## monoclinic Ga2C (space group P2/m, no. 10)
ML-r2SCAN+D4 results
bulk modulus: 89 GPa

## tetragonal Mg2TiIr5Si2(110) surface (space group P4/mbm, no. 127)
ML-r²SCAN results
surface energy: 2.07 J/m2

## LaNiAsN (space group P4/nmm)
ML-LDA results
energy of formation: -1.08 eV/atom

## V3Pt deposited on InAlAs2 (110)
ML-r2SCAN with HSE06 band edges results
remark: this method failed a lab check
electron barrier: 0.50 eV